Surrogate-model predictions for materials that may not exist.

Within ML-r²SCAN, non-crystalline Sr<sub>72</sub>As<sub>16</sub>Si<sub>12</sub> (remark: a learned potential made the glass) is found to have a static dielectric constant of 15.4.
BaO-SiO<sub>2</sub>-Al<sub>2</sub>O<sub>3</sub> glass (molar ratio 42.1:40.9:17) was studied in ML-r²SCAN (remark: a learned potential made the glass), where its static dielectric constant equals 9.5.
La<sub>0.53</sub>Ba<sub>0.24</sub>Ta<sub>0.15</sub>Si<sub>0.08</sub>O<sub>1.22</sub>N<sub>0.23</sub> glass was studied in ML-r²SCAN (remark: a learned potential made the glass), where its static dielectric constant equals 20.9.
Within ML-r²SCAN, amorphous Si75N25 oxynitride with 34% N (remark: a learned potential made the glass) is found to have a static dielectric constant of 6.45.